Estimates for ideal, clean interfaces

estimated r2SCAN+rVV10 predicts that Ni (001) on a Ti-terminated TiB2 (0001) (aluminium diboride structure) substrate (remark: this method has passed no lab check, and failed one on pairs that react) has an ideal work of separation of 5.93 J m⁻².

estimated r2SCAN+rVV10 gives ZrRh3 (100)/ZrW2 (111) an ideal work of separation of 5.84 J m⁻².

estimated r2SCAN+rVV10 gives HfW2 (111)/NaCl (100) (remark: this method failed a lab check: work of separation) an ideal work of separation of 0.6 J m⁻².

estimated r2SCAN+rVV10 predicts that V3Sb (110)/SiTe2 (10-10) has an ideal work of separation of 3.94 J m⁻².